Estimates for ideal, clean interfaces

- Co(10-11) [P63/mmc] on a PdCu3(100) [Pm-3m] substrate: estimated r2SCAN+rVV10 W_sep 3.53 J/m²
- TiSi2(001) [Fddd] on a MnTe(10-12) [P63/mmc] substrate: estimated r2SCAN+rVV10 (remark: this method failed a lab check: work of separation) W_sep 1.3 J/m²